Estimated by a model fitted to DFT

formula, theory, remark, result
Al3Sc(111) on a tetragonal zirconia-structured HfO2(101) substrate, ML-predicted r²SCAN+rVV10, this method failed a lab check: a work of adhesion's change between two substrates, interfacial cleavage energy 1.3 J m-2
Cmmm Nb5B6(010) on Pmc21 ScAlN2(010) [wurtzite (10-10)], ML-predicted r²SCAN+rVV10, this method failed a lab check: work of separation, work of separation (WoS) 2.6 J m-2
V3Si(100)/SnO2(100) interface, ML-predicted r²SCAN+rVV10, this method failed a lab check: work of separation, work of separation (WoS) 3.6 J m-2
Ir(001) on a Si-terminated Ti3SiC2(0001) substrate, ML-predicted r²SCAN+rVV10, "this method has passed no lab check, and failed one on pairs that react", interfacial cleavage energy 6.1 J m-2
I41/amd Sn(110) on R-3m MoB2(10-14), ML-predicted r²SCAN+rVV10, -, work of separation (WoS) 2 J m-2
I41md TaAs(001) on Pm-3m ZrRh3(110), ML-predicted r²SCAN+rVV10, -, work of separation (WoS) 4.9 J m-2
Ce(001) on a B-terminated MoB2(0001) substrate, ML-predicted r²SCAN+rVV10, "this method has passed no lab check, and failed one on pairs that react", interfacial cleavage energy 4.2 J m-2
ZrTe(11-20)/AuSn4(010) interface, ML-predicted r²SCAN+rVV10, -, work of separation (WoS) 1.1 J m-2
Cmc21 Ag5SbS4(010) on P21/c Ba2Bi2O5(10-1), ML-predicted r²SCAN+rVV10, -, work of separation (WoS) 0.4 J m-2
MoP(10-11)/ZrH2(101) interface, ML-predicted r²SCAN+rVV10, -, work of separation (WoS) 3 J m-2
NiAs(10-11)/AlTi4N3(0001) interface, ML-predicted r²SCAN+rVV10, -, work of separation (WoS) 4.5 J m-2
Pmmn RuB2(110) on P63/mmc Ti2AlN(0001), ML-predicted r²SCAN+rVV10, -, work of separation (WoS) 5.4 J m-2
Pm-3m YPt3(110) on Pn-3m Ag2O(110), ML-predicted r²SCAN+rVV10, this method failed a lab check: work of separation, work of separation (WoS) 3.1 J m-2
V3S(110)/Ag2O(100) interface, ML-predicted r²SCAN+rVV10, this method failed a lab check: work of separation, work of separation (WoS) 3.8 J m-2
Fm-3m Au(100) on F-43m BeSe(110), ML-predicted r²SCAN+rVV10, this method failed a lab check: work of separation, work of separation (WoS) 0.8 J m-2
Y3TaO7(100)/Cu2ZnGeS4(110) interface, ML-predicted r²SCAN+rVV10, -, work of separation (WoS) 0.9 J m-2